# ML estimates for real and hypothetical materials (not first-principles results)

| Compound | Theory | Remark | Result |
|---|---|---|---|
| Ti(0001)/TiO₂(101) (rutile type) interface | ML-r²SCAN+rVV10 with HSE06 band edges | - | electron barrier height 0.4 eV |
| crystalline Al₃HfN₄/a-ZrO₂ gate stack | ML-DFT (r2SCAN) | a learned potential made the glass | W_sep (unrelaxed) 3.3 J/m2 |